ML estimates for real and hypothetical materials (not simulated directly)

According to ML-r2SCAN shifted to the HSE06 gap, Ba₇Zr₇AlF₄₅ (Cmme) has an α_direct at λ = 589 nm of 0.0 per μm.